# A fitted model's guesses for possibly hypothetical materials (not simulated directly)

[ML-r2SCAN meta-GGA] CaLaPtAg in Amm2: ε_2 at 0.5 eV excluding the intraband (Drude) term = 62
[ML-r2SCAN meta-GGA] Hf₄Zn₃Al in Pmm2: ε_2 at 0.5 eV excluding the intraband (Drude) term = 51